ML-r2SCAN predicts that SrBa2Si6 (C2/m, no. 12) has a plasma frequency of 2.3 eV.
ML-r2SCAN predicts that DyAl2RhW2O12 (Ama2, no. 40) (temperature: 300) has an average LTC at 300 K excluding isotope scattering, from r2SCAN Boltzmann transport calculations of 7 W/mK.